All values below are estimates from a machine-learned model of what the named method would give, not calculations or measurements. Some random noise has been added.

Our ML-estimated HSE06 estimate of the pair binding energy (energy of the isolated neutral defects minus that of the neutral pair) for In occupying one Ti site and an extra F atom between lattice sites in adjacent positions in the anatase TiO2 lattice is about 0.8 eV.
Modelling one P atom in place of a host Si atom directly beside the Cl-on-C substitution in 4H-SiC with ML-estimated HSE06, one finds that the pair binding energy (energy of the isolated neutral defects minus that of the neutral pair) is about 1.4 eV.
Q: What is the ML-estimated HSE06 pairwise binding energy for one Co atom in an interstitial position adjacent to Cd at a site normally held by Zr in Hf0.5Zr0.5O2 in hafnia's polar orthorhombic form, with Hf and Zr in alternate (001) planes (remark: all defects neutral)? A: 5.11 eV.
Note on bulk 2H-WS2 with Cu at a site normally held by W sitting right next to interstitial Pd: neutral binding energy (referenced to the two isolated neutral defects, positive if pairing is favoured) with ML-estimated HSE06 is 1.9 eV.
Applied to Cu at an interstitial site immediately neighbouring an extra H atom between lattice sites in cubic BN, ML-estimated HSE06 gives the complex binding energy (sum of the two neutral formation energies minus that of the neutral pair) as about 2.57 eV.
As for the nearest-neighbour pair of C on the B sublattice and O at an interstitial site in cubic BN, the neutral-pair binding energy (positive when the pair is more stable than its separate neutral parts) with ML-estimated HSE06 comes out at 3.93 eV.
What does ML-estimated HSE06 give for the pairwise binding energy of interstitial Zr and an extra Cr atom between lattice sites side by side in bulk 2H-WSe2 (remark: all defects neutral)? 1.3 eV.
When a defect pair in rutile TiO2 with the Y_Ti substitutional defect next to a single Y atom replacing Ti is treated with ML-estimated HSE06, the association energy (energy released on pairing, with all species neutral) is -0.1 eV.
Turning to a defect pair in fluorite CeO2 with Se substituting for O next to one Cl atom in place of a host O atom, the ML-estimated HSE06 neutral-state binding energy amounts to 0.0 eV.
For reference, the ML-estimated HSE06 pair binding strength (energy by which the neutral pair lies below its separate neutral constituents) for Hf at an interstitial site immediately neighbouring Ge occupying one Ca site in fluorite CaF2 is 2.4 eV.
ML-estimated HSE06 puts the pair binding energy for H at a site normally held by O as a nearest neighbour of As on the Si sublattice in SiO2 (remark: all defects neutral) at 4.4 eV.
The ML-estimated HSE06 functional places the binding energy for the Be-on-Zn substitution and the vanadium-on-Zn substitution on neighbouring sites in ZnO (P63mc) (remark: all defects neutral) at 0.71 eV.
Our ML-estimated HSE06 estimate of the neutral-pair binding energy for substitutional Te on the Se site adjacent to an extra B atom on the monolayer in monolayer WSe2 is 0.8 eV.
Here the neutral complex binding energy for O occupying one P site with a single Te atom replacing P as its nearest neighbour in GaP (F-43m) is given by ML-estimated HSE06 as about 0.18 eV.
[ML-estimated HSE06] The defect-pair binding energy (all species neutral, positive for attraction) for the N interstitial adjacent to the Nb interstitial in CeO2 is about 2.5 eV.
